Estimates for ideal, clean interfaces

Ag (111) on aluminium diboride-type ScB$_{2}$ (10$\bar{1}$1) was studied in surrogate r2SCAN+rVV10 (remark: this method has passed no lab check, and failed one on pairs that react), where its ideal work of separation equals 2.04 J m-2. MoP (10$\bar{1}$0) on a SrCaSn (100) substrate was studied in surrogate r2SCAN+rVV10 (remark: this method failed a lab check: work of separation), where its ideal work of separation equals 1.52 J m-2. Within surrogate r2SCAN+rVV10, monoclinic HfZrO$_{4}$ (001) [ferroelectric hafnia (100)] on a PbF$_{2}$ (110) substrate is found to have an ideal work of separation of 0.78 J m-2. P21/c TaON(100) on I4/mmm OsAl2(001) was studied in surrogate r2SCAN+rVV10, where its ideal work of separation equals 2.45 J m-2. Within surrogate r2SCAN+rVV10, TaN (10$\bar{1}$0) (P$\bar{6}$2m) on a VFeSb (110) substrate (remark: this method failed a lab check: work of separation) is found to have an ideal work of separation of 3.26 J m-2. P-4m2 CdZnTe2(001) [zincblende (100)] on I-42d CuPN2(101) was studied in surrogate r2SCAN+rVV10, where its ideal work of separation equals 1.29 J m-2. Pmn21 WTe2(001) on Cmcm YGe3(001) was studied in surrogate r2SCAN+rVV10, where its ideal work of separation equals 0.48 J m-2. trigonal GeO$_{2}$ (10$\bar{1}$1) on a MgF$_{2}$ (100) substrate was studied in surrogate r2SCAN+rVV10, where its ideal work of separation equals 1.23 J m-2.